Estimates for ideal, clean interfaces

* film of orthorhombic Mo₂C(101) on tetragonal MnO₂(110): ML-estimated r2SCAN+rVV10 (remark: this method failed a lab check: work of separation) work of separation W_sep 2.7 J/m2
* film of CsCl-type PrCd(111) on orthorhombic RuGa₂(001): ML-estimated r2SCAN+rVV10 (remark: this method failed a lab check: work of separation) work of separation W_sep 2.6 J/m2
* Fm-3m ScSe(100) on Cmc21 Cs2Se3(010): ML-estimated r2SCAN+rVV10 (remark: this method failed a lab check: work of separation) work of separation W_sep 0.6 J/m2
* film of monoclinic NbAs₂(001) on cubic HfC(100): ML-estimated r2SCAN+rVV10 work of separation W_sep 2.4 J/m2
* film of orthorhombic YF₃(101) on rhombohedral MgAl₂Se₄(0001): ML-estimated r2SCAN+rVV10 work of separation W_sep 0.3 J/m2
* film of orthorhombic TiGe₂(111) on L10 MnPt(001): ML-estimated r2SCAN+rVV10 work of separation W_sep 3.1 J/m2
* film of antifluorite Rh₂P(111) on trigonal SrZn₂P₂(0001): ML-estimated r2SCAN+rVV10 (remark: this method failed a lab check: work of separation) work of separation W_sep 2.3 J/m2
* film of hexagonal Ti₂InN(0001) on hexagonal NbAu₂(101̄1): ML-estimated r2SCAN+rVV10 work of separation W_sep 4.6 J/m2